Machine-learning estimates, not calculations

At the ML-estimated HSE06 level, the C_Hf-Li_i pair in m-HfO2 shows a binding energy of the pair in charge state +4 of 0.55 eV.